Surrogate-model predictions

surrogate r2SCAN+rVV10 gives tetragonal Y2BiO2(101)/cubic aluminum arsenide (110) (remark: this method failed a lab check: work of separation) a W_sep of 1.05 J/m2.

surrogate r2SCAN+rVV10 gives tetragonal calcium molybdate (001)/cubic magnesium sulfide (100) a W_sep of 1.04 J/m2.

surrogate r2SCAN+rVV10 predicts that marcasite-type copper diselenide (001)/fcc cobalt(100) has a W_sep of 3.09 J/m2.

surrogate r2SCAN+rVV10 predicts that fcc thorium(111)/cubic tetrairon nitride (110) has a W_sep of 3.47 J/m2.

surrogate r2SCAN+rVV10 gives hexagonal chromium aluminum carbide (10-10)/trigonal GST(0001) (remark: this method failed a lab check: work of separation) a W_sep of 0.76 J/m2.

surrogate r2SCAN+rVV10 gives P4mm BaTiO3(100) on Fm-3m LiBr(110) a W_sep of 0.43 J/m2.

surrogate r2SCAN+rVV10 predicts that orthorhombic iron monoboride (210)/tetragonal V3B2(110) has a W_sep of 4.76 J/m2.

surrogate r2SCAN+rVV10 predicts that P4/mmm TiAlN2(001) [rock salt (100)] on Cmcm Pd3S(110) has a W_sep of 2.58 J/m2.

surrogate r2SCAN+rVV10 predicts that hexagonal beryllium(10-11)/rhombohedral AgScO2(01-12) (remark: this method failed a lab check: work of separation) has a W_sep of 1.98 J/m2.

surrogate r2SCAN+rVV10 predicts that bcc potassium(110)/hexagonal ruthenium(0001) has a W_sep of 1.21 J/m2.

surrogate r2SCAN+rVV10 predicts that P4/mmm NbIr(101) on Pnma Rb2ZnCl4(001) (remark: this method failed a lab check: work of separation) has a W_sep of 0.67 J/m2.

surrogate r2SCAN+rVV10 gives bcc molybdenum(110)/monoclinic bismuth disulfide (10-1) (remark: this method failed a lab check: work of separation) a W_sep of 2.96 J/m2.

surrogate r2SCAN+rVV10 gives perovskite gadolinium scandate (100)/rhombohedral BiAlO3(11-20) a W_sep of 3.14 J/m2.

surrogate r2SCAN+rVV10 gives AuCu3-type TmIn3(100)/fcc platinum(111) a W_sep of 3.95 J/m2.

surrogate r2SCAN+rVV10 gives γ′-Cu3Al(100)/tetragonal AlGaAs2(100) [zincblende (110)] (remark: this method failed a lab check: work of separation) a W_sep of 1.53 J/m2.

surrogate r2SCAN+rVV10 predicts that cubic lead selenide (100)/monoclinic gallium oxide (100) has a W_sep of 0.42 J/m2.

surrogate r2SCAN+rVV10 predicts that strontium(111) deposited on PtCoO2(11−20) (remark: this method has passed no lab check, and failed one on pairs that react) has a W_sep of 2.77 J/m2.

surrogate r2SCAN+rVV10 predicts that trigonal platinum diselenide (0001)/hexagonal Hf3Al3C5(0001) has a W_sep of 1.76 J/m2.

surrogate r2SCAN+rVV10 predicts that hexagonal copper(II) sulfide (0001)/tetragonal calcium molybdate (112) (remark: this method failed a lab check: work of separation) has a W_sep of 0.59 J/m2.

surrogate r2SCAN+rVV10 gives rhombohedral Ti8C5(01-12)/orthorhombic FeAl3Si2(001) a W_sep of 3.63 J/m2.

surrogate r2SCAN+rVV10 gives P63/mmc Ti3AlC2(0001) on P4/mmm FePd(101) a W_sep of 4.5 J/m2.

surrogate r2SCAN+rVV10 predicts that tetragonal copper gallium diselenide (110)/perovskite gadolinium orthogallate (100) has a W_sep of 1.22 J/m2.

surrogate r2SCAN+rVV10 gives orthorhombic SrNbO3(010)/cubic magnesium aluminate (100) (remark: this method failed a lab check: work of separation) a W_sep of 2.48 J/m2.

surrogate r2SCAN+rVV10 predicts that P3121 BeF2(10-10) on Pnma ScAlO3(100) has a W_sep of 1.83 J/m2.

surrogate r2SCAN+rVV10 predicts that orthorhombic SrNbO3(010)/tetragonal dimolybdenum boride (001) has a W_sep of 4.26 J/m2.

surrogate r2SCAN+rVV10 gives hexagonal hafnium(0001)/rhombohedral PtTe(0001) a W_sep of 2.32 J/m2.

surrogate r2SCAN+rVV10 predicts that cubic MgAu(110)/orthorhombic rubidium trisulfide (110) (remark: this method failed a lab check: work of separation) has a W_sep of 0.67 J/m2.

surrogate r2SCAN+rVV10 gives orthorhombic titanium monosilicide (210)/orthorhombic dicalcium silicide (001) (remark: this method failed a lab check: work of separation) a W_sep of 1.45 J/m2.

surrogate r2SCAN+rVV10 gives hexagonal BaAg5(10-10)/orthorhombic indium(I) iodide (010) (remark: this method failed a lab check: work of separation) a W_sep of 0.84 J/m2.

surrogate r2SCAN+rVV10 predicts that rock-salt erbium arsenide (100)/tetragonal tin monoxide (001) (remark: this method failed a lab check: work of separation) has a W_sep of 0.51 J/m2.

surrogate r2SCAN+rVV10 predicts that orthorhombic scandium monogermanide (111)/L12 NbIr3(110) has a W_sep of 4.01 J/m2.

surrogate r2SCAN+rVV10 predicts that tantalum(110) deposited on polar orthorhombic hafnia-type zirconia(110) (remark: this method failed a lab check: a work of adhesion's change between two substrates) has a W_sep of 2.38 J/m2.